Estimated by a model fitted to DFT

| formula | method | remark | work of separation [J/m²] |
|---|---|---|---|
| lithium(110)–TiAl-terminated antiperovskite-type Ti3AlN(001) interface | ML-r2SCAN+rVV10 | this method has passed no lab check, and failed one on pairs that react | 1.7 |
| Sr3GeO(010) [Pnma] covered by scandium monosulfide (100) [Fm-3m] | ML-r2SCAN+rVV10 | this method failed a lab check: work of separation | 0.86 |
| Ir(001) on TiAl-ended Ti3AlN(111) (antiperovskite structure) | ML-r2SCAN+rVV10 | this method has passed no lab check, and failed one on pairs that react | 6.53 |
| FeCo(110) [Pm-3m] covered by platinum ditelluride (0001) [P-3m1] | ML-r2SCAN+rVV10 | - | 1.91 |